* orthorhombic Fe<sub>6</sub>Ge<sub>2</sub>SiV<sub>2</sub> (space group C222): ML-DFT-r2SCAN bulk resistivity at room temperature 62 uOhm cm
* orthorhombic Al<sub>15</sub>Co<sub>16</sub>Hf<sub>6</sub>STe<sub>9</sub> (space group Cmmm): ML-DFT-PBEsol bulk resistivity at room temperature 51 uOhm cm
* K3Po2S (space group P-62m): ML-DFT-r2SCAN bulk resistivity at room temperature 34.9 uOhm cm
* Ca3GdTe4 (space group Pmmm): ML-PBEsol with spin–orbit coupling bulk resistivity at room temperature 32.5 uOhm cm
* orthorhombic B<sub>3</sub>CTi<sub>3</sub> (space group Cmcm): ML-DFT-r2SCAN bulk resistivity at room temperature 33.5 uOhm cm
* hexagonal EuLi<sub>2</sub> (space group P6<sub>3</sub>/mmc): ML-DFT-r2SCAN bulk resistivity at room temperature 49 uOhm cm
* Sc5C4H (space group I4/m): ML-DFT-r2SCAN bulk resistivity at room temperature 47 uOhm cm
* tetragonal Bi<sub>4</sub>HfTi (space group I422): ML-DFT-PBEsol bulk resistivity at room temperature 65 uOhm cm
* tetragonal S<sub>8</sub>Se<sub>2</sub>TaTi<sub>2</sub>W<sub>2</sub> (space group I4mm): ML-DFT-r2SCAN bulk resistivity at room temperature 91 uOhm cm
* Ca3Co4Ge4 (space group I-43m): ML-DFT-r2SCAN bulk resistivity at room temperature 87 uOhm cm
* SrAu2Al2 (space group P4/nmm): ML-DFT-r2SCAN bulk resistivity at room temperature 24.8 uOhm cm
* rhombohedral AgGa<sub>4</sub>Ni<sub>3</sub> (space group R3): ML-DFT-r2SCAN bulk resistivity at room temperature 15.8 uOhm cm
* rhombohedral In<sub>3</sub>O<sub>2</sub> (space group R32): ML-DFT-r2SCAN bulk resistivity at room temperature 40.9 uOhm cm
* PtIn3 (space group P42/mnm): ML-DFT-PBEsol bulk resistivity at room temperature 33.7 uOhm cm
* monoclinic Al<sub>3</sub>HfTi<sub>7</sub>Zn<sub>3</sub> (space group P2<sub>1</sub>/m): ML-DFT-r2SCAN bulk resistivity at room temperature 100 uOhm cm
* rhombohedral CuSbTe<sub>3</sub> (space group R3m): ML-PBEsol with spin–orbit coupling bulk resistivity at room temperature 52 uOhm cm
* orthorhombic FeRu<sub>2</sub> (space group Cmcm): ML-DFT-PBEsol bulk resistivity at room temperature 36.9 uOhm cm
* tetragonal Mo<sub>4</sub>PdV<sub>5</sub> (space group P4/mmm): ML-DFT-r2SCAN bulk resistivity at room temperature 27.0 uOhm cm
* tetragonal BFe<sub>3</sub>SiV (space group I4/mcm): ML-DFT-r2SCAN bulk resistivity at room temperature 63 uOhm cm
* tetragonal Cu<sub>2</sub>Gd<sub>2</sub>Tl (space group P4/mbm): ML-DFT-PBEsol bulk resistivity at room temperature 47 uOhm cm
* monoclinic GeTe<sub>6</sub>V (space group C2): ML-DFT-r2SCAN bulk resistivity at room temperature 136 uOhm cm
* YAlAs (space group P63/mmc): ML-PBEsol with spin–orbit coupling bulk resistivity at room temperature 35.9 uOhm cm
* monoclinic B<sub>8</sub>Pd<sub>15</sub>Sn (space group Cm): ML-DFT-r2SCAN bulk resistivity at room temperature 48 uOhm cm
* cubic InRhY<sub>4</sub> (space group F-43m): ML-DFT-r2SCAN bulk resistivity at room temperature 204 uOhm cm